Estimated by a model fitted to DFT

At the ML-estimated HSE level, the Li_Al–H_i complex in sapphire (Al2O3) shows an association energy (Li_Al^- + H_i^+ ⇌ (Li_Al–H_i)^0, isolated defects minus complex) of 1.39 eV. At the estimated HSE level, the C_Si–Sb_Si complex in low quartz (SiO2) shows an association energy (neutral pair from neutral constituents, isolated defects minus complex) of 0.92 eV. At the estimated HSE level, the Sc_B–Li_i complex in BN [F-43m] (remark: shallow levels aren't counted) shows a (-/+) level relative to the valence band maximum of 5.13 eV. According to estimated HSE, Ca on Sn's site next to interstitial Li in rutile SnO2 [P42/mnm] has an association energy (Fermi level at the conduction band minimum, isolated defects minus complex) of 1.24 eV. According to estimated HSE, the Cl_Ge–H_i complex in alpha-Ge has an association energy (Cl_Ge^0 + H_i^+ ⇌ (Cl_Ge–H_i)^+, isolated defects minus complex) of 2 eV. At the ML-HSE level, the Mg_Zr–Mn_Zr complex in monoclinic ZrO2 [P21/c] shows an association energy (neutral pair from neutral constituents, isolated defects minus complex) of 0.61 eV. At the ML-estimated HSE level, the In_Sc–Sn_Sc complex in cubic Sc2O3 shows an association energy (In_Sc^0 + Sn_Sc^+ ⇌ (In_Sc–Sn_Sc)^+, isolated defects minus complex) of 0.03 eV. At the surrogate HSE level, Ga on Mg's site next to interstitial Cr in MgO [Fm-3m] shows an association energy (Ga_Mg^+ + Cr_i^0 ⇌ (Ga_Mg–Cr_i)^+, isolated defects minus complex) of 0.57 eV. According to estimated r²SCAN, C migration by the vacancy mechanism in GaP [F-43m] (zinc-blende, on P's site, paired with a vacancy of P, charge -2) has a migration barrier of 2.71 eV. According to estimated r²SCAN, Se_i migration in zinc-blende AlAs [F-43m] (charge state +2) has a migration barrier of 1.43 eV. According to ML-estimated HSE, the Ca_Zn–N_i complex in zinc-blende ZnS has an association energy (Fermi level at the conduction band minimum, isolated defects minus complex) of 0.32 eV. At the ML-HSE level, the As_Hf–La_Hf complex in ferroelectric orthorhombic HfO2 shows an association energy (As_Hf^3- + La_Hf^- ⇌ (As_Hf–La_Hf)^4-, isolated defects minus complex) of 0 eV. According to ML-predicted HSE, the Ga_O–Te_O complex in rutile TiO2 [P42/mnm] (remark: shallow levels aren't counted) has a (0/+) level relative to the valence band maximum of 2.44 eV. At the estimated HSE level, the Al_Si–Re_Si complex in ZrSiO4 [I41/amd] (remark: shallow levels aren't counted) shows a (3-/2-) level relative to the valence band maximum of 6.3 eV. According to surrogate HSE, the Cu_i–F_i complex in zinc-blende Si0.5Ge0.5 (chemically ordered alloy) has an association energy (Cu_i^+ + F_i^- ⇌ (Cu_i–F_i)^0, isolated defects minus complex) of 0.6 eV. According to ML-HSE, the Ge_Y–Li_Y complex in cubic Y2O3 [Ia-3] has an association energy (Ge_Y^+ + Li_Y^+ ⇌ (Ge_Y–Li_Y)^2+, isolated defects minus complex) of 0.81 eV. At the ML-r²SCAN level, Ag_i migration in tetragonal SnO [P4/nmm] (charge state +2) shows a migration barrier of 0.53 eV. At the ML-estimated HSE level, Lu_i migration in orthorhombic Si2N2O [Cmc21] (charge state +3) shows a migration barrier of 1.44 eV. According to surrogate HSE, Ca on Ga's site next to Ge on Ga's site in wurtzite GaN [P63mc] (remark: shallow levels aren't counted) has a (0/+) level relative to the valence band maximum of 0.18 eV. At the ML-estimated HSE level, the Al_In–Se_O complex in InGaZnO4 [P2/m] (chemically ordered alloy) shows an association energy (Fermi level at the conduction band minimum, isolated defects minus complex) of 0.27 eV. At the surrogate HSE level, Mg on Cd's site next to a vacancy of Te in zinc-blende CdTe [F-43m] shows an association energy (Mg_Cd^0 + V_Te^2+ ⇌ (Mg_Cd–V_Te)^2+, isolated defects minus complex) of 0.05 eV. According to ML-HSE, the Cd_In–Mg_In complex in cubic In2O3 has an association energy (Cd_In^- + Mg_In^0 ⇌ (Cd_In–Mg_In)^-, isolated defects minus complex) of 0.32 eV. At the ML-estimated HSE level, Cl on N's site next to Mn on Al's site in wurtzite AlN [P63mc] shows an association energy (Cl_N^+ + Mn_Al^- ⇌ (Cl_N–Mn_Al)^0, isolated defects minus complex) of 1.49 eV. At the ML-estimated r²SCAN level, Ga_i migration in cuprite Cu2O [Pn-3m] (charge state +3) shows a migration barrier of 0.55 eV. At the ML-estimated r²SCAN level, Sn_i migration in fluorite-type CaF2 [Fm-3m] (charge state 0) shows a migration barrier of 0.86 eV. At the ML-predicted HSE level, the Al_Si–Na_i complex in c-Si shows an association energy (Al_Si^- + Na_i^+ ⇌ (Al_Si–Na_i)^0, isolated defects minus complex) of 0.57 eV. At the ML-predicted HSE level, the Sn_Zn–C_i complex in wurtzite ZnO (remark: shallow levels aren't counted) shows a (3+/4+) level relative to the valence band maximum of 0.19 eV. According to ML-HSE, the W_Hf–Be_i complex in ordered Hf0.5Zr0.5O2 [Pc] (chemically ordered alloy) has an association energy (W_Hf^0 + Be_i^0 ⇌ (W_Hf–Be_i)^0, isolated defects minus complex) of 0.72 eV. According to estimated HSE, V_Ga-mediated Ti_Ga diffusion in zinc-blende GaSb [F-43m] (charge state +1) has a migration barrier of 1.85 eV. According to surrogate HSE, the Cl_O–Mo_Ge complex in α-quartz GeO2 has an association energy (neutral pair from neutral constituents, isolated defects minus complex) of 0.65 eV. At the ML-predicted HSE level, the Ga_W–Li_i complex in 2H-WSe2 shows an association energy (Ga_W^3- + Li_i^+ ⇌ (Ga_W–Li_i)^2-, isolated defects minus complex) of 1.26 eV. According to ML-predicted r²SCAN, V_In-mediated Sr_In diffusion in zinc-blende InP [F-43m] (charge state -4) has a migration barrier of 2.03 eV.